{"formula": "amorphous Si76Pd12Al6Ge6 oxide", "xc": "ML-r2SCAN+rVV10", "remark": "a learned potential made the glass", "density [g/cm³]": 2.7}
{"formula": "a-Sr-Si-O-N (cation ratio Sr:Si = 54:46, N/(N+O) = 0.68)", "xc": "ML-r2SCAN+rVV10", "remark": "a learned potential made the glass", "density [g/cm³]": 3.9}
{"formula": "Ni–Hf–Ti metallic glass (73 at.% Ni, 15 at.% Hf and 12 at.% Ti)", "xc": "ML-r2SCAN", "remark": "a learned potential made the glass", "density [g/cm³]": 9.9}
{"formula": "Fe–Co–P metallic glass (84 at.% Fe, 10 at.% Co and 6 at.% P)", "xc": "ML-r2SCAN", "remark": "a learned potential made the glass", "density [g/cm³]": 7.6}
{"formula": "amorphous Ge31S31Te26Se12", "xc": "ML-r2SCAN+rVV10", "remark": "a learned potential made the glass", "density [g/cm³]": 4.1}
{"formula": "a-TaGaOx (Ta:Ga = 79:21)", "xc": "ML-r2SCAN+rVV10", "remark": "a learned potential made the glass", "density [g/cm³]": 7.1}
{"formula": "a-Bi₀.₆₅Ta₀.₂₈Zn₀.₀₇Ox", "xc": "ML-r2SCAN+rVV10", "remark": "a learned potential made the glass", "density [g/cm³]": 8.4}
{"formula": "a-In₀.₄₉Sn₀.₂Ga₀.₂W₀.₁₁Ox", "xc": "ML-r2SCAN+rVV10", "remark": "a learned potential made the glass", "density [g/cm³]": 6.6}
{"formula": "amorphous Ta51Bi32Ti17 oxide", "xc": "ML-r2SCAN+rVV10", "remark": "a learned potential made the glass", "density [g/cm³]": 7.6}
{"formula": "a-Hf₀.₅₄Al₀.₄₁Zr₀.₀₅Ox", "xc": "ML-r2SCAN+rVV10", "remark": "a learned potential made the glass", "density [g/cm³]": 7.2}
{"formula": "a-In–Si–Sb–Se (16 at.% In, 16 at.% Si, 5 at.% Sb and 63 at.% Se)", "xc": "ML-r2SCAN+rVV10", "remark": "a learned potential made the glass", "density [g/cm³]": 4.4}
{"formula": "amorphous Sc49N33Si18 oxynitride with 24% N", "xc": "ML-r2SCAN+rVV10", "remark": "a learned potential made the glass", "density [g/cm³]": 3.8}
{"formula": "amorphous Ge10Ag13Te77", "xc": "ML-r2SCAN+rVV10", "remark": "a learned potential made the glass", "density [g/cm³]": 6.1}
{"formula": "Ni–Sn–Ta metallic glass (65 at.% Ni, 25 at.% Sn and 10 at.% Ta)", "xc": "ML-r2SCAN", "remark": "a learned potential made the glass", "density [g/cm³]": 10.0}
{"formula": "a-B–Te–Se (13 at.% B, 66 at.% Te and 21 at.% Se)", "xc": "ML-r2SCAN+rVV10", "remark": "a learned potential made the glass", "density [g/cm³]": 5.1}
{"formula": "a-Ta–Mg–S (58 at.% Ta, 14 at.% Mg and 28 at.% S)", "xc": "ML-r2SCAN+rVV10", "remark": "a learned potential made the glass", "density [g/cm³]": 11.1}